- ZrGe7O16 in Immm, (010) surface: ML-r2SCAN meta-GGA IP 8.09 eV
- Hf5Sn3Si in P6_3/mcm, (10-10) facet: an ML model of the study of adsorption in HSE06 (starting from r²SCAN's structures) O adsorption energy (HSE06) -2.71 eV
- Sr2MoTe6 in Pbam: ML-r2SCAN meta-GGA compression modulus 30.8 GPa
- Pbca PdSe2(001) on Pm-3m BaZrO3(100), fit 2: ML-r²SCAN+rVV10 with HSE06 band edges Ev(PdSe2) - Ev(BaZrO3) 1.24 eV